Rough figures, taken from calculations and perturbed at random.

Based on approximate r²SCAN+rVV10, the unrelaxed separation energy per unit area for monolayer WSe$_{2}$ on a RuAl (110) electrode is estimated at about 1.07 J/m2.
For amorphous HfO$_{2}$ with a crystalline Ta$_{3}$NbN$_{4}$ overlayer (remark: a learned potential made the glass), we find the approximate r2SCAN meta-GGA unrelaxed interfacial separation energy per unit area to be about 1.0 J/m2.
With approximate r2SCAN meta-GGA, the unrelaxed interfacial separation energy per unit area for amorphous SiO$_{2}$ with a NbW overlayer (remark: a learned potential made the glass) is about 2.37 J/m2.
The approximate r2SCAN meta-GGA unrelaxed interfacial separation energy per unit area for amorphous Al$_{2}$O$_{3}$ with a crystalline AlMg overlayer (remark: a learned potential made the glass) is about 1.75 J/m2.
We consider crystalline HfRe on amorphous ZrO2 with 7 O/nm² between them (remark: a learned potential made the glass), for which the approximate r2SCAN meta-GGA unrelaxed interfacial separation energy per unit area is 4.44 J/m2.
Property: unrelaxed interfacial separation energy per unit area; system: amorphous HfSiO$_{4}$ with a crystalline Nb$_{3}$MoN$_{4}$ overlayer, with 7 O/nm² at the interface (remark: a learned potential made the glass); approximate r2SCAN meta-GGA value: about 1.84 J/m2.
Within approximate r²SCAN+rVV10, the unrelaxed separation energy per unit area for monolayer phosphorene on a Pb (111) electrode comes to about 0.25 J/m2.
The approximate r²SCAN+rVV10 functional places the unrelaxed separation energy per unit area for monolayer InSe on Ti3C2Cl2 at about 0.07 J/m2.
Modelling monolayer MoS$_{2}$ on a PtTe electrode with approximate r²SCAN+rVV10, one finds that the unrelaxed separation energy per unit area is about 0.34 J/m2.
With the approximate r²SCAN+rVV10 functional, the unrelaxed separation energy per unit area for monolayer α-In$_{2}$Se$_{3}$ (octahedral In down) on a Pb (110) electrode works out to about 0.81 J/m2.
